Machine-learning estimates, not calculations

Task: estimate the surrogate r²SCAN+rVV10 result for the Al(111)/LaGa2(0001) interface.
Answer: W_sep 2.12 J/m^2